Neither calculated nor measured, every value below is a machine-learned model's estimate of what the named method would find. Some random noise has been added.

The ML-r2SCAN+rVV10 prediction for the relaxed work of adhesion of tungsten(110) bonded to lanthanum aluminate (10-14) with N at a coverage of 0.83 ML in between (remark: this method failed a lab check: a work of adhesion's change between two substrates) is 0.86 J m⁻².
When gold(111) on tin dioxide (110) with 3.5 N atoms per square nanometre where the two meet (remark: this method failed a lab check: a work of adhesion's change between two substrates) is treated with ML-r2SCAN+rVV10, the impurity-modified work of separation is 0.6 J m⁻².
Based on ML-r²SCAN, the work of adhesion (energy per area to part the interface into relaxed surfaces, leaving the impurity where the energy is lower) for the cobalt(0001)/tantalum(V) nitride (011) boundary decorated with H at an areal density of 13.4 nm^-2 (remark: not checked against measurements) is estimated at about 0.7 J m⁻².
Q: What is the ML-r2SCAN+rVV10 interfacial work of separation (both surfaces relaxed, impurity retained by the one that binds it more strongly) for a film of tungsten(110) on rock salt-type tantalum nitride (001) with H at 13.5 atoms per nm² at the interface (remark: this method has passed no lab check, and failed one on pairs that react)? A: 1.9 J m⁻².
Using ML-r2SCAN+rVV10, we find that the separation energy per unit area (after relaxation, impurity kept on the side that minimizes the energy) for CuAu(101) on molybdenum dioxide (-101) with B at a dose of 3.7e14 cm^-2 between them (remark: this method has passed no lab check, and failed one on pairs that react) is 1.2 J m⁻².
In this work, the relaxed work of separation (cost per unit area of detaching the film, with the impurity on the more favourable face) for ruthenium(0001) on lanthanum oxyorthosilicate (-101) with 2.8 B atoms per square nanometre between them (remark: this method failed a lab check: a work of adhesion's change between two substrates) at the ML-r2SCAN+rVV10 level is about 1.3 J m⁻².
Here the relaxed work of separation for the chromium(110)/magnesium oxide (110) interface with an amount of H equivalent to 1/2 ML (remark: this method failed a lab check: a work of adhesion's change between two substrates) is given by ML-r2SCAN+rVV10 as about 1.85 J m⁻².
The ML-r2SCAN+rVV10 prediction for the relaxed adhesion energy (work per area to split the interface, minimized over which surface keeps the impurity) of platinum(111)/PtCoO2(01-12) with 10.6 Mg atoms per square nanometre between film and substrate (remark: this method has passed no lab check, and failed one on pairs that react) is 3.4 J m⁻².
Our ML-r2SCAN+rVV10 estimate of the work of adhesion (energy per area to part the interface into relaxed surfaces, leaving the impurity where the energy is lower) for sodium(110) bonded to tetragonal zirconia-type zirconia(101) with 3.5e14 F atoms per square centimetre in between (remark: this method failed a lab check: a work of adhesion's change between two substrates) is about 0.9 J m⁻².
With exchange and correlation described by ML-r2SCAN+rVV10, the relaxed film-substrate work of separation for cobalt(0001) in contact with rutile-type titanium dioxide (101) across an interface containing 4.0 B atoms per square nanometre (remark: this method failed a lab check: a work of adhesion's change between two substrates) is 1.2 J m⁻².
Using ML-r²SCAN, we find that the relaxed work of separation (cost per unit area of detaching the film, with the impurity on the more favourable face) for gold(001) in contact with α-cristobalite-type silica(101) across an interface containing 1/4 ML of Cr (remark: not checked against measurements) is 0.03 J m⁻².
